the ZnSe (001)–Hf5Si3 interface was studied in ML-DFT-r2SCAN, where its interface energy E_int equals 0.18 J/m2. Within ML-DFT-r2SCAN, Au at infinite dilution in cubic elemental manganese in I-43m, cubic is found to have a heat of solution ΔH_sol from the pure element of -0.39 eV.